| compound | space group | case | functional | work function φ [eV] |
|---|---|---|---|---|
| Au$_{2}$RhSn$_{4}$ | R$\bar{3}$m | (10$\bar{1}$4) facet | ML-r2SCAN+rVV10 | 4.48 |